Q: What does ML-r2SCAN meta-GGA give for VCo2B4 [Immm]?
A: The resistivity ρ at 300 K is 11.6 μΩ-cm.

Q: What does ML-r2SCAN meta-GGA give for Ta3Cu4Si4 [Immm]?
A: The resistivity ρ at 300 K is 44.7 μΩ-cm.

Q: What does ML-DFT (PBEsol) give for Co2NbP [P4/mmm]?
A: The resistivity ρ at 300 K is 20.1 μΩ-cm.

Q: What does ML-r2SCAN meta-GGA give for LaZnPd2Pt4Au4 [R3m]?
A: The resistivity ρ at 300 K is 21.2 μΩ-cm.

Task: estimate the ML-PBEsol + SOC result for IrAuO2 [Fm-3m].
Answer: resistivity ρ at 300 K 17.2 μΩ-cm

Q: What does ML-DFT (PBEsol) give for ZnZr2B2N2 [R-3m]?
A: The resistivity ρ at 300 K is 28.9 μΩ-cm.

Task: estimate the ML-DFT (PBEsol) result for Np2Se3Br3 [I4/mmm].
Answer: resistivity ρ at 300 K 93 μΩ-cm

Task: estimate the ML-PBEsol + SOC result for Co2Te [P4/nmm].
Answer: resistivity ρ at 300 K 43.6 μΩ-cm